In place of calculations or measurements, all entries below give a machine-learned model's estimate of what the named method would yield. Some random noise has been added.

Checked the ML-estimated HSE06 hybrid DFT binding energy of the complex (neutral defects, positive means attraction) for a zinc–calcium defect pair (Zn_i–Ca_Zr) in monoclinic zirconia (P2_1/c, No. 14) and got 5.6 eV.
The ML-estimated HSE06 hybrid DFT prediction for the binding energy of the complex (isolated defects minus complex) for neutral pair from neutral constituents of a defect pair of an antimony-for-phosphorus substitution and an arsenic-for-phosphorus substitution in 3C-GaP is 0.4 eV.
Using ML-estimated HSE06 hybrid DFT, we find that the E_b for neutral pair from neutral constituents (positive if bound) for a C_i-Sn_Ga pair in monoclinic gallia is 0.62 eV.
We report the ML-estimated HSE06 hybrid DFT binding energy (neutral pair relative to its separate neutral parts, positive if bound) for an added silver atom on top of the layer adjacent to copper at a site normally held by W in 1L tungsten disulfide as about 1.8 eV.
The ML-estimated HSE06 hybrid DFT result for the neutral-pair binding energy of an extra titanium atom on the monolayer with an adsorbed fluorine atom as its nearest neighbour in 1L molybdenum diselenide is about 4.2 eV.
At the ML-estimated HSE06 hybrid DFT level, the binding energy (positive if they attract) (between neutral defects) for the Bi_In–Mnᵢ complex in CuAu-type As₂GaIn (an ordered alloy) is 0.5 eV.
Q: What is the ML-estimated HSE06 hybrid DFT association energy (energy cost of separating the pair) for neutral defects for Te on O's site next to interstitial Au in α-quartz SiO2 (P3221)? A: about -0.2 eV.
Question: For a zinc–bismuth defect pair (Zn_i–Bi_O) in rutile tin dioxide (P4_2/mnm, No. 136), what is the binding energy Eb (neutral pair from neutral constituents, positive if bound) in ML-estimated HSE06 hybrid DFT? Answer: about 0.3 eV.
Within ML-estimated HSE06 hybrid DFT, the binding energy (positive if they attract) (between neutral defects) for a H interstitial next to a Nb interstitial in α-SnO comes to 0.55 eV.
Entry for Sc on Ge's site next to W on Ge's site in rutile GeO2 (P42/mnm): ML-estimated HSE06 hybrid DFT binding energy (positive if they attract) (between neutral defects) = 1.8 eV.
The E_bind for neutral pair from neutral constituents (positive = bound) obtained with ML-estimated HSE06 hybrid DFT for the complex formed by O-site Bi and the Au interstitial in cuprite dicopper oxide is about 1.30 eV.
If ML-estimated HSE06 hybrid DFT is used for a pair made of a Pd-on-Ga substitution and interstitial Ru in GaSb, the resulting E_b (neutral pair from neutral constituents, energy released on pairing) is 1.45 eV.
This section concerns the vacancy–antimony complex (V_{O}–Sb_{O}) in fluorite ceria, whose binding energy for neutral pair from neutral constituents (positive if bound) in ML-estimated HSE06 hybrid DFT is 1.9 eV.
If you need the binding energy of the complex for neutral pair from neutral constituents (energy cost of separating the pair) for the sodium-hafnium pair (Na_i–Hf_i) in CuAu-type InGaAs2 (compositionally ordered alloy), ML-estimated HSE06 hybrid DFT gives 0.54 eV.
As for H incorporated on the Te sublattice complexed with interstitial N in cubic CdTe, the binding energy (positive if they attract) (between neutral defects) with ML-estimated HSE06 hybrid DFT comes out at about 2.89 eV.
The ML-estimated HSE06 hybrid DFT value of the neutral-pair binding energy (positive when the pair is more stable than its separate neutral parts) for 1L tungsten disulfide with selenium substituting for S sitting right next to a single tin atom replacing W is 0.26 eV.
